formula; symmetry; functional; estimated band gap E_g [eV]
NaBeN; R3m; ML-DFT (r2SCAN); 1.6
Mg5HfN4; C2/m, #12; ML-DFT (r2SCAN); 0.0
Zr5Al3; C2/m, #12; ML-DFT (r2SCAN); 0.0
AgHg2GaS4; Pmn21; ML-r²SCAN+rVV10; 0.7